Rough figures, taken from calculations and perturbed at random

formula & case & theory & result \\
\hline
α-quartz SiO2 & complex of substitutional Sn on the Si sublattice and a Cu_i interstitial & approximate HSE06 & transition level below conduction band (+2/+1) 6.43 eV \\
hexagonal La2O3 & Hf on La's site & approximate HSE06 & transition level below conduction band (+1/-1) 0.62 eV \\